Surrogate-model predictions

{"compound": "NaMgF₃(010)/AgCl(100) interface", "method": "ML-predicted r²SCAN+rVV10", "ideal work of separation [J m⁻²]": 0.7}
{"compound": "Sc₂Te₃(001)/ZnSnAs₂(110) interface", "method": "ML-predicted r²SCAN+rVV10", "ideal work of separation [J m⁻²]": 1}
{"compound": "Fm-3m Ar(110) on I-42m Cu2ZnGeS4(001)", "method": "ML-predicted r²SCAN+rVV10", "ideal work of separation [J m⁻²]": 0.2}
{"compound": "Cd(0001)/InPS₄(100) interface", "method": "ML-predicted r²SCAN+rVV10", "remark": "this method failed a lab check: work of separation", "ideal work of separation [J m⁻²]": 0.5}